K3LuAs2O8 [P-3m1] by ML-r²SCAN shifted to the HSE06 gap → reciprocal dispersive power 56.0